Estimates, from a fitted model

compound | ML-estimated thermal conductivity [W/(cm K)]
Br5KPb2 = 0.00394
Al2PtNi0.92Co0.08 = 0.195
Na3LaAs2O4.8S3.2 = 0.0130
AlGeTe3 = 0.0105
potassium thiogallate = 0.0277
PdGeSe3 = 0.0453
Sr4GdB3O10 = 0.0153
aluminum monotelluride = 0.079
La5Br8 = 0.0116
Rb3Sc2Bi3Te3Se6 = 0.0054
YSnBiS4 = 0.0085
Gd2.95Fe5Pb0.05O12 = 0.0432
Sn0.26Pd0.74F2 = 0.0270
Al0.02In1.98O3 = 0.098
HfPdSb = 0.057
EuSr2Te3 = 0.0215
MgAg2GeSe4 = 0.0051
TbNiMg (F-43m, No. 216) = 0.169
LiGaSi3O8 = 0.0302
HfBr3.88Cl0.12 = 0.0076
Li6Cd3Si3SnSe13 = 0.0111
Ta2Cu2PHO10 = 0.0253
Rb2Hg3S4 = 0.0054
LuZn2IO3 = 0.0225